Surrogate-model predictions for known or invented materials (not simulated directly).

When Si on the Ga site in monoclinic Cu<sub>2</sub>Ga<sub>2</sub>Te<sub>3</sub>S (C2, no. 5) is calculated with ML-r2SCAN+rVV10 with HSE06 band edges (remark: further charges may be stable), the acceptor ionization energy (0/−) is 1.27 eV.
We ran ML-HSE06 hybrid DFT on Li on Ca's site in Ca2Al2O5 (Pbam) (remark: further charges may be stable) and found that its acceptor ionization energy (0/−) is 0.51 eV.